Estimated by a model fitted to DFT

We ran ML-r²SCAN+rVV10 on a rhombohedral BaTiO3(11-20)/cubic AlAs(110) stack and found that its work of separation (WoS) is 1.65 J m-2.
When P4/mcc TaTe4(100) on P42/mnm SnO2(110) is calculated with ML-r²SCAN+rVV10 (remark: this method failed a lab check: work of separation), the work of separation (WoS) is 0.61 J m-2.
We ran ML-r²SCAN+rVV10 on a Pd(111) coating on Li3PO4(110) (remark: this method failed a lab check: a work of adhesion's change between two substrates) and found that its interfacial cleavage energy is 0.68 J m-2.
We ran ML-r²SCAN+rVV10 on a rhombohedral Ti8C5(01-12)/cubic ScS(100) stack and found that its work of separation (WoS) is 1.42 J m-2.
When P63/mmc Dy(10-10) on R-3m Y2C(0001) is calculated with ML-r²SCAN+rVV10, the work of separation (WoS) is 1.72 J m-2.
We ran ML-r²SCAN+rVV10 on a cubic ZrN(100)/cubic RbAu(110) stack (remark: this method failed a lab check: work of separation) and found that its work of separation (WoS) is 0.85 J m-2.
When a cubic ScAl3(100)/fcc Au(111) stack is calculated with ML-r²SCAN+rVV10, the work of separation (WoS) is 2.99 J m-2.
When Fm-3m Cs2TeCl6(110) on R-3m RbErO2(10-14) is calculated with ML-r²SCAN+rVV10, the work of separation (WoS) is 0.41 J m-2.
We ran ML-r²SCAN+rVV10 on a trigonal MgAl2C2(10-11)/orthorhombic SrCaSn(001) stack and found that its work of separation (WoS) is 0.93 J m-2.
We ran ML-r²SCAN+rVV10 on Pm-3m ZrRu(110) on I-42d CuInSe2(110) (remark: this method failed a lab check: work of separation) and found that its work of separation (WoS) is 2.35 J m-2.
We ran ML-r²SCAN+rVV10 on a tetragonal Nb3B2(100)/orthorhombic Sr3P4(100) stack (remark: this method failed a lab check: work of separation) and found that its work of separation (WoS) is 2.74 J m-2.
When a γ′-Cu3Al(021)/hexagonal GaN(10-10) stack is calculated with ML-r²SCAN+rVV10 (remark: this method failed a lab check: work of separation), the work of separation (WoS) is 1.91 J m-2.